Formula	Space group	System	Functional	Remark	Result
Cu2Al2Se3S	C2, #5	Ge replacing S	ML-HSE06 hybrid DFT	further charges may be stable	charge-state transition level (-/0) referenced to the VBM 1.3 eV
NaCoPaO4	Imma, #74	-	ML-HSE06, on the structure from r²SCAN+U	-	ion-clamped dielectric constant from the HSE06 hybrid functional 3.5
In0.3125Ga0.6875As0.75Sb0.25/In0.375Al0.625As heterojunction, coherently strained to (001)-oriented InP	-	-	ML-HSE06 + spin-orbit coupling	this method failed a lab check	CBO (In0.375Al0.625As relative to In0.3125Ga0.6875As0.75Sb0.25) 0.5 eV
Ni2B/4H-SiC (0001) stack	-	-	ML-r2SCAN meta-GGA	-	γ_int 1.7 J/m2
YAgMgF6	P42nm, #102	Zr replacing Y	ML-r²SCAN with HSE06 band edges	further charges may be stable	charge-state transition level (-/0) referenced to the VBM 4.6 eV
YZn6InAg4(110) surface	Cmmm, #65	-	ML-r2SCAN meta-GGA	-	E_surf 1.0 J/m2
Pb2TaO2(SeO3)2Cl(100) surface	P21, #4	from the bulk band edges	ML-HSE06 hybrid DFT	-	VBM depth below vacuum 7.6 eV
NaGaAs2O7	P1, #1	-	ML-r2SCAN meta-GGA	-	shear modulus 46 GPa
Y8MgNi2Al	Imm2, #44	-	ML-r2SCAN meta-GGA	-	plasma frequency 1.6 eV
R-3c Ti2O3(0001) on F-43m GaN(110)	-	-	ML-r²SCAN+rVV10 with HSE06 band edges	this method failed a lab check	n-SBH 0.5 eV
Li3Ga3N4	R3m	-	ML-r2SCAN meta-GGA	-	formation energy -0.6 eV per atom
CuSi2AlSe4	I-42m	Se vacancy	ML-DD-RSH-CAM	further charges may be stable	charge-state transition level (-/0) referenced to the VBM 1.0 eV
amorphous Si46Te47Se7	-	-	ML-r²SCAN with HSE06's shift	a learned potential made the glass; this method failed a lab check	predicted optical band gap Eg from the Tauc plot 1.3 eV
ordered SiSe0.25S0.75	P-1, #2	-	ML-HSE06, on the structure from r²SCAN+D4	-	ion-clamped dielectric constant from the HSE06 hybrid functional 8
K4As2Se9	C2/c, #15	-	ML-r²SCAN+rVV10	-	effective mass of electrons 1.2 m_e
Ta3Ni7Sb2(001) surface	P-4m2, #115	-	ML-RPBE	-	RPBE-calculated adsorption energy E_ads for OH 0.9 eV
AgVTeO6(010) surface	Cc, #9	from the bulk band edges	ML-r²SCAN+U	-	VBM depth below vacuum 7.0 eV
MgNb2Bi2O9	Pbcn, #60	Bi monovacancy, growth conditions giving the lowest defect formation energy	ML-r²SCAN with HSE06 band edges	further charges may be stable	formation energy (EF = Eg/2) 2.2 eV
In0.6875Ga0.3125P/In0.125Al0.875As0.125P0.875 heterojunction, coherently strained to (001)-oriented AlAs0.4375Sb0.5625	-	-	ML-HSE06 + spin-orbit coupling	this method failed a lab check	CBO (In0.125Al0.875As0.125P0.875 relative to In0.6875Ga0.3125P) 0.1 eV
a-Bi6Ge3Se16S75 (at.%)	-	-	ML-r²SCAN+rVV10	a learned potential made the glass	Young's modulus E 11 GPa
a-La0.67Si0.28Ta0.05O0.84N0.56	-	-	ML-r2SCAN meta-GGA	a learned potential made the glass	predicted band gap including tail states 2.8 eV
Na4Sr5Ca3Nb4Te3O17(10-10) surface	P63mc, #186	from the bulk band edges	ML-r2SCAN meta-GGA	-	VBM depth below vacuum 3.8 eV
CaNi2F6	P63mc, #186	-	ML-r²SCAN+U	-	shear modulus 29 GPa
Al3Sr on a-HfO2, interfacial oxygen 7 nm⁻²	-	-	ML-r2SCAN meta-GGA	a learned potential made the glass; this method failed a lab check	effective work function (EWF) 3.3 eV